Crystal  Space group  Functional  Remark  Result
Ni2B on a CdSe(0001) substrate  -  ML-r2SCAN meta-GGA  -  interface energy E_int 1.48 J m-2
Al6 Cu6 Ti1  #71  ML-r2SCAN meta-GGA  -  bulk elastic modulus 134 GPa
Ca1 Hg1 Te2  #156  ML-r²SCAN+rVV10  -  enthalpy of formation -0.91 eV per atom
ReB2 on α-Ga2O3(0001)  -  ML-r2SCAN meta-GGA  -  interface energy E_int 1.02 J m-2
Ag2 Ba2 Ir4 Mn1 Sr1  #44  ML-r2SCAN meta-GGA  -  bare plasma frequency ω_pl 2.56 eV
Hf0.57Zr0.33Ti0.05Al0.05Ox glass  -  ML-r²SCAN with HSE06's shift  a learned potential made the glass; this method failed a lab check  predicted optical band gap E_g from the Tauc plot 4.69 eV
Hf7 Mn1 N5 Sc1  #63  ML-r2SCAN meta-GGA  -  bare plasma frequency ω_pl 2.74 eV
Al1 Ba2 Ga1 Pt6  #166  ML-r2SCAN meta-GGA  -  shear modulus μ 30.6 GPa